Compound, Symmetry, System, Functional, κ_L along c [W/m-K]
AuFeSe₂, "I4̄2d, tetragonal", at 300 K, ML-DFT-r2SCAN, 0.57
Y2TiSnBi2O10, Cc, at 300 K, ML-DFT-r2SCAN, 1.56